KNaEuHoF7 in C2/m by ML-DFT (r2SCAN) -> effective mass of holes 43 m_0